TiRu(110) on top of GaAs(110) by ML-r²SCAN+rVV10 (remark: this method failed a lab check) => work of separation 2.76 J m⁻²
Ag3Sn(001) on top of TeO2(100) by ML-r²SCAN+rVV10 (remark: this method failed a lab check) => work of separation 0.50 J m⁻²